Machine-learning estimates, not calculations

We ran ML-predicted hybrid DFT (HSE06) on the H_i-Ba_Zr associate in m-ZrO2 (remark: shallow levels aren't counted) and found that its E(+1/-1) - E_VBM is 1.44 eV. We ran ML-estimated hybrid DFT (HSE06) on the Cu_i-Ti_La associate in hexagonal La2O3 (remark: shallow levels aren't counted) and found that its E(+3/+2) - E_VBM is 1.85 eV.